These calculated values have been blurred a little, so none is exact

| Crystal | Space group | System | Method | Remark | Result |
|---|---|---|---|---|---|
| silicon | - | As on Si's site next to Sn on Si's site | approximate HSE06 | - | binding energy associated with As_Si(+1) + Sn_Si(0) → As_Si–Sn_Si(+1) 0.42 eV |
| Al2O3 | C2/m | migration of interstitial Cr, θ-phase, charge +3, unpaired electrons: 3 | approximate HSE06 | r2SCAN's barrier changed by +0.47 eV from the smaller supercell to the larger, so it may not be converged in the cell's size; In r2SCAN a form with the displaced host atom further from the guest, or the host further rearranged, lies up to 0.2 eV below the lowest compact form | migration barrier (along [0 1 0]) 2.46 eV |
| CdTe | F-43m | mobile interstitial Ru, q = +2, zinc-blende, unpaired electrons: 4 | approximate r2SCAN | The search reached its limit of time before it had tried every likely hop, so a lower path is likelier than usual | hopping barrier for long-range diffusion (in all three dimensions) 0.4 eV |
| Cu2O | - | interstitially diffusing H [+1], cuprite | approximate r2SCAN | - | kinetic barrier to long-range diffusion (in all three dimensions) 0.06 eV |
| wurtzite GaN | P63mc | complex of fluorine on the nitrogen site and a hydrogen interstitial | approximate HSE06 | - | binding energy (Fermi level at mid-gap) -0.04 eV |
| zinc-blende GaAs | F-43m | In on Ga's site next to Si on As's site | approximate HSE06 | - | binding energy when E_F lies at the conduction band's bottom 0.4 eV |
| rutile (TiO2) | - | Al_Ti substitutional defect directly beside the Mg-on-Ti substitution | approximate HSE06 | sensitive to the host's soft mode | (0/-3) level measured from the valence band maximum 0.63 eV |
| monoclinic ZrO2 | - | F replacing an O atom next to substitutional La on the Zr sublattice | approximate HSE06 | the host may rearrange around F_O–La_Zr(+2) | transition level above valence band (+2/+1) 0.21 eV |
| SiGe, ordered as zinc blende (the real alloy is random) | - | single P atom replacing Si and one B atom in place of a host Si atom on neighbouring sites | approximate HSE06 | B_Si–P_Si(0) can rearrange into a lower defect; B_Si(-1) can rearrange into a lower defect; P_Si(+1) can rearrange into a lower defect | binding energy associated with B_Si(-1) + P_Si(+1) → B_Si–P_Si(0) 0.04 eV |
| 2H-MoS2 | - | O on S's site next to a vacancy of S | approximate HSE06 | - | 0/-1 ionization level above the VBM 0.63 eV |
| bixbyite In2O3 | - | Ga on In's site next to a vacancy of In | approximate HSE06 | - | energy of the 0/-1 transition above the valence band top 2.28 eV |
| o-HfO2 | Pca21 | O vacancy beside Sr in place of one Hf atom | approximate HSE06 | - | thermodynamic charge transition level (-1/-2) from the valence band 5.17 eV |
| CuAu-I ordered InGaAs2 | P-4m2 | Te_As-V_Ga pair, an ordered alloy | approximate HSE06 | - | -1/-2 thermodynamic level below the CBM -0.28 eV |
| wurtzite AlN | - | interstitial H atom next to the H interstitial | approximate HSE06 | - | energy lowering upon pairing, H_i(-1) + H_i(+1) → H_i–H_i(0) 1.55 eV |
| wurtzite ZnO | - | Cl on the O site next to a Li_Zn substitution | approximate HSE06 | a level of Li_Zn(0) may be missing; Li_Zn probably holds its hole too weakly here | charge-neutral pair binding energy 2.99 eV |
| beta-Si3N4 | - | H_i interstitial beside P in place of one Si atom | approximate HSE06 | some electrons of P_Si–H_i(-4) may be the host's own; P_Si–H_i(-4) may not be converged; some electrons of P_Si(-3) may be the host's own | reaction energy gain for P_Si(-3) + H_i(-1) → P_Si–H_i(-4) 0.33 eV |